# ML estimates for materials that may not exist

With ML-r2SCAN meta-GGA, we obtain for a (201̄)-oriented C₆H₉NO₅S surface (space group #4) (from the bulk band edges) an ionization potential of 6.53 eV.